Estimated by a model fitted to DFT

[ML-predicted hybrid DFT (HSE06)] monoclinic HfO2 [P21/c], Ni on Hf's site next to Re on Hf's site (remark: shallow levels aren't counted): (-1/-2) defect level above the top of the valence band = 4.16 eV
[ML-estimated hybrid DFT (HSE06)] α-Al2O3 [R-3c], Fe on Al's site next to a vacancy of O (remark: shallow levels aren't counted): (-1/-2) defect level above the top of the valence band = 7.07 eV
[estimated hybrid DFT (HSE06)] monoclinic ZrO2 [P2_1/c], Ba(Zr)–Na(Zr): pair binding energy for Ba(Zr)^{-2} + Na(Zr)^{-3} ⇌ (Ba(Zr)–Na(Zr))^{-5} (positive if bound) = -0.64 eV
[ML-hybrid DFT (HSE06)] diamond cubic Si [Fd-3m], Ag(Si)–Se(Si) (remark: shallow levels aren't counted): (0/-1) defect level above the top of the valence band = 0.96 eV
[surrogate hybrid DFT (HSE06)] wurtzite GaN [P63mc], Ta on Ga's site next to interstitial Na: pair binding energy for Ta(Ga)^{0} + Na(i)^{+1} ⇌ (Ta(Ga)–Na(i))^{+1} (positive if bound) = 0.28 eV
[surrogate hybrid DFT (HSE06)] 4H-SiC [P63mc], As on Si's site next to Te on Si's site (remark: shallow levels aren't counted): (+1/0) defect level above the top of the valence band = 3.08 eV